# Predictions of a model fitted to DFT for real and hypothetical materials (not calculations)

Task: estimate the ML-r²SCAN result for Zn2PdF7 [C2/c].
Answer: mean LO phonon frequency ωLO 42.2 meV

Q: What does ML-r²SCAN give for LuIn3O6 [R-3]?
A: The mean LO phonon frequency ωLO is 67.4 meV.